Estimated by a model fitted to DFT

ML-HSE06 run on alpha-Al2O3 (R-3c), C on O's site next to In on Al's site (remark: shallow levels aren't counted) finished: (+3/+2) CTL above the VBM = 2.12 eV
ML-predicted HSE06 run on monoclinic hafnium dioxide (P2₁/c), Sr incorporated on the Hf sublattice neighboring a Fe interstitial defect finished: E_b for Sr_Hf′′ + Feᵢ•• -> (Sr_Hf-Feᵢ)× (energy released on pairing) = 1.42 eV
surrogate HSE06 run on zinc-blende carborundum, Ag incorporated on the Si sublattice neighboring a Ni interstitial defect (remark: shallow levels aren't counted) finished: (−1/−2) CTL above the VBM = 1.81 eV